Machine-learning estimates (not calculations):

formula; space group; case; theory; remark; result
MgMn3Te4; I-42m; -; ML-r²SCAN and r²SCAN+rVV10; -; clamped-ion dielectric permittivity ε(∞) 6.04
Zr4InGeC2; P-6m2; -; ML-r²SCAN; -; formation energy -0.86 eV per atom
GdNbO4(010) with a Na3AgO2(112) overlayer; -; -; ML-r²SCAN+rVV10 with HSE06 band edges; 4f levels left out; hole barrier from the film into the substrate 2.81 eV
TaCu on amorphous ZrO2; -; -; ML-r²SCAN; a learned potential made the glass; unrelaxed W_sep 2.17 J/m²
Zr28.8Bi5.5O65.8 glass; -; -; ML-r²SCAN; a learned potential made the glass; DC dielectric constant 25.1
Al2TeO6; R-3; -; ML-r²SCAN; -; predicted electronic band gap 3.86 eV
AuSn on CdTe(110); -; -; ML-r²SCAN; -; energy per unit interface area 0.53 J/m²
RbNaCd2Sb2; P-3m1; -; ML-r²SCAN+rVV10; -; hole mass 0.308 m_e
Li(100)/LaGa2(10-12) junction; -; -; ML-r²SCAN+rVV10; this method failed a lab check; work of separation 1.64 J/m²
GdB6/Si(100), with segregated Ca; -; -; ML-r²SCAN with HSE06 band edges; "this method failed a lab check; 4f levels left out"; Φ_Bn 0.25 eV
SrPo3Se4; Cmmm; (010) surface; ML-r²SCAN+rVV10; -; specific surface energy 0.28 J/m²
MoNi3As3; Pmmn; Mo migration by the interstitial mechanism, charge: 3, path: the easiest; ML-r²SCAN+rVV10 on a learned potential's paths; -; E_m 1.16 eV
SiOsO3; R-3c; -; ML-r²SCAN; -; modulus of rigidity 112 GPa
Ru2B3 on ZnO(0001); -; -; ML-r²SCAN; -; energy per unit interface area 0.27 J/m²
AuSi/ZrO2; -; -; ML-r²SCAN; "a learned potential made the glass; this method failed a lab check"; metal gate effective work function 4.07 eV
Ba9Te11Pt3Pb2 (10-11); P63/mmc; from the bulk band edges; ML-HSE06; -; E_vac − E_VBM 4.18 eV
P14.8Sn12.9Ga3.8O68.5 glass; -; -; ML-r²SCAN+rVV10; a learned potential made the glass; density 4.26 g/cm³
Li4In3BTe2S6; P-1; -; ML-r²SCAN; -; static k value 8.5
TiNi2Ir; P4/mmm; -; ML-r²SCAN; -; plasma frequency 3.95 eV
ScAlTiO5; Cc; -; ML-HSE06, on the structure from r²SCAN; -; high-frequency dielectric constant (HSE06) 4.12
CuGa2AsSe2; I-4m2; dysprosium at the copper position, at the chemical potential limit most favorable to the defect; ML-r²SCAN with HSE06 band edges; further charges may be stable; formation energy ΔE_f with the Fermi level at the center of the bandgap 2.14 eV
Ti3Zn; Cmmm; (001) surface; ML-RPBE; -; E_ads of OH (RPBE) -2.20 eV
Zn0.9375Mg0.0625Te–InAs heterointerface, (001) orientation, at the in-plane lattice constant of GaSb; -; -; ML-HSE06 + SOC; this method failed a lab check; hole barrier from the first layer into the second layer -0.12 eV
amorphous Te36Hf24Sn40; -; -; ML-r²SCAN with HSE06's shift; "a learned potential made the glass; this method failed a lab check"; predicted optical gap E_opt from Tauc extrapolation 1.01 eV